Q: What does ML-r2SCAN give for the (0001) surface of AcBa<sub>2</sub>SbO<sub>6</sub> [R-3] (from the bulk band edges)?
A: The VBM depth below vacuum is 3.1 eV.

Q: What does ML-r²SCAN+rVV10 give for the (001) surface of MnNiF<sub>8</sub> [P2<sub>1</sub>2<sub>1</sub>2] (from the bulk band edges)?
A: The VBM depth below vacuum is 10.2 eV.

Q: What does ML-HSE06 give for the (30-1) surface of SrCu2(SO3)2Cl2 [P21] (from the bulk band edges)?
A: The VBM depth below vacuum is 7.8 eV.

Q: What does ML-HSE06 give for the (110) surface of copper vanadium selenide [P-43m] (from the bulk band edges)?
A: The VBM depth below vacuum is 5.0 eV.

Task: estimate the ML-r2SCAN result for the (11-21) surface of Cd<sub>4</sub>MgGe<sub>2</sub>Te<sub>4</sub>Se<sub>3</sub> [P3m1] (from the bulk band edges).
Answer: VBM depth below vacuum 5.2 eV

Q: What does ML-r²SCAN+rVV10 give for the (011) surface of AgLaSrSe<sub>3</sub> [Cmcm] (from the bulk band edges)?
A: The VBM depth below vacuum is 5.8 eV.

Task: estimate the ML-HSE06 result for the (001) surface of CoGa8Sn7F40 [C2] (from the bulk band edges).
Answer: VBM depth below vacuum 7.4 eV

Task: estimate the ML-r²SCAN+rVV10 result for the (010) surface of antimony telluride [Pnma] (from the bulk band edges).
Answer: VBM depth below vacuum 4.8 eV

Q: What does ML-r2SCAN give for the (001) surface of MoFeMg<sub>2</sub>O<sub>6</sub> [P1] (from the bulk band edges)?
A: The VBM depth below vacuum is 4.4 eV.

Task: estimate the ML-r²SCAN+rVV10 result for the (010) surface of Cd<sub>2</sub>ZnTe<sub>2</sub>Se [Cmc2<sub>1</sub>] (from the bulk band edges).
Answer: VBM depth below vacuum 5.6 eV

Q: What does ML-r2SCAN give for the (100) surface of cadmium chromate [I4<sub>1</sub>/amd] (from the bulk band edges)?
A: The VBM depth below vacuum is 8.1 eV.

Q: What does ML-HSE06 give for the (10-14) surface of Mg2In2S5 [P3m1] (from the bulk band edges)?
A: The VBM depth below vacuum is 6.1 eV.